According to ML-r²SCAN+U, BaUCrPbO<sub>6</sub> (space group Cm) has a VB1–VB2 splitting in the spin channel of the VBM of 0.145 eV.
At the ML-r²SCAN+U level, NiGe<sub>2</sub>O<sub>6</sub> (space group C2/m) shows a VB1–VB2 splitting in the spin channel of the VBM of 0.109 eV.
At the ML-r²SCAN+rVV10 level, KGdSeO (space group I422) shows a VB1–VB2 splitting in the spin channel of the VBM of 0.022 eV.
At the ML-r2SCAN level, Y<sub>6</sub>CrS<sub>3</sub>N<sub>6</sub> (space group Pc) shows a VB1–VB2 splitting in the spin channel of the VBM of 0.053 eV.
According to ML-r²SCAN+U, Sr<sub>3</sub>NiOs<sub>2</sub>O<sub>9</sub> (space group P-3m1) has a VB1–VB2 splitting in the spin channel of the VBM of 0.003 eV.
According to ML-r²SCAN+U, LuCoO<sub>2</sub> (space group R-3m) has a VB1–VB2 splitting in the spin channel of the VBM of 0.269 eV.
At the ML-r²SCAN+U level, Cu<sub>3</sub>TiO<sub>4</sub> (space group P2<sub>1</sub>/c) shows a VB1–VB2 splitting in the spin channel of the VBM of 0.002 eV.
According to ML-r2SCAN, K<sub>2</sub>AcPuO<sub>6</sub> (space group P2<sub>1</sub>/c) has a VB1–VB2 splitting in the spin channel of the VBM of 0.000 eV.